{"compound": "Al4 La6 Ni8 Pt4 Si1", "space_group": "C2/m", "method": "ML-DFT-r2SCAN", "reflectance (550 nm) [%]": 53.6}